Surrogate-model predictions

Ti on Mo's site next to Ti on Mo's site in bulk 2H-MoS2 was studied in surrogate HSE06, where its binding energy of the -1 complex equals 0.29 eV.

The V_Al defect paired with a single Al vacancy at nearest-neighbour distance in alpha-Al2O3 (R-3c) was studied in ML-predicted HSE06, where its binding energy of the complex formed via v_Al(-2) + v_Al(-1) → v_Al–v_Al(-3) equals 0.58 eV.

Within ML-HSE06, a Zn_Ge substitution paired with interstitial N in diamond-cubic Ge is found to have a binding energy for all-neutral constituents of 1.35 eV.

Within ML-predicted HSE06 hybrid DFT, a substitutional Ba impurity at the Hf site neighboring an interstitial vanadium atom in monoclinic HfO2 (P21/c) is found to have a complex binding energy (Ba_Hf²⁻ + vanadium_i⁺ -> (Ba_Hf–vanadium_i)⁻, > 0 is attractive) of 0.95 eV.

Within surrogate HSE06, Ag on Zn's site next to Lu on Zn's site in wurtzite ZnO (P63mc) is found to have a neutral complex dissociation energy of 1.95 eV.

Within estimated HSE06, a single O atom replacing Si paired with the B-on-Si substitution at nearest-neighbour distance in orthorhombic Si2N2O is found to have a complex binding energy with E_F at mid-gap of 0.74 eV.

A complex of In substituting for La and a Sn atom occupying a La site in hexagonal La2O3 was studied in ML-estimated HSE06, where its binding energy of the pair in charge state -1 equals 0.19 eV.

Within ML-predicted HSE06, F on O's site next to interstitial C in monoclinic ZrO2 (P21/c) is found to have a stabilization energy of the pair in F_O(+1) + C_i(+1) → F_O–C_i(+2) of -0.07 eV.

The nearest-neighbour configuration of Y substituting for Si and Hf substituting for Si in alpha-quartz SiO2 (P3221) was studied in ML-HSE06, where its binding energy for all-neutral constituents equals 0.43 eV.

Within estimated HSE06, Mg on Zr's site next to Si on Hf's site in HfZrO4 (Pc) (an ordered alloy) is found to have a pair binding energy for a Fermi level at mid-gap of 0.47 eV.

Within ML-HSE06, the Cl-on-O substitution immediately neighbouring one Sn atom in place of a host La atom in rhombohedral LaAlO3 (R-3c) is found to have a charge-conserving binding energy for Cl_O(+1) + Sn_La(-1) → Cl_O–Sn_La(0) of 0.57 eV.

Within ML-HSE06, interstitial Fe and one S atom in place of a host O atom on neighbouring sites in bixbyite In2O3 is found to have a binding energy (positive if they attract) (between neutral defects) of 0.12 eV.

One Fe atom in an interstitial position immediately neighbouring Si occupying one Ge site in rutile GeO2 was studied in estimated HSE06, where its pair binding energy at total charge 0 equals 0.14 eV.

One Br atom in place of a host O atom as a nearest neighbour of an extra Cl atom between lattice sites in β-Ga2O3 was studied in surrogate HSE06, where its defect-pair binding energy for Br_O(+1) + Cl_i(+1) → Br_O–Cl_i(+2) equals -0.32 eV.

Within surrogate HSE06, Mn on Al's site next to Zr on Al's site in w-AlN is found to have a binding energy (positive if they attract) (Mn_Al(0) + Zr_Al(+1) → Mn_Al–Zr_Al(+1)) of 0.22 eV.

The Re_In-O_i pair in zinc-blende InP was studied in estimated HSE06, where its binding energy of the +1 complex equals 0.29 eV.